Estimates for ideal, clean interfaces

Q: What does surrogate r2SCAN+rVV10 give for a Pm-3m MgPd(100)/R-3m B6As(10-11) junction (remark: this method failed a lab check: work of separation)?
A: The work of separation is 2.9 J/m².